Properties predicted by machine learning for possibly hypothetical materials

| Compound | Space group | Theory | Result |
|---|---|---|---|
| RhAg$_{2}$F$_{5}$ | Cmcm | ML-r²SCAN shifted to the HSE06 gap | estimated onset above band gap 0.259 eV |
| Zn$_{11}$ZrMg | C2/m | ML-r2SCAN | unscreened plasma energy of free electrons 4.79 eV |
| La$_{21}$Cu$_{14}$Si$_{33}$Sn | Cmc2$_{1}$ | ML-r2SCAN | density 5.61 g/cm³ |
| VIn3 | P4/mmm | ML-r2SCAN | Poisson ratio 0.251 |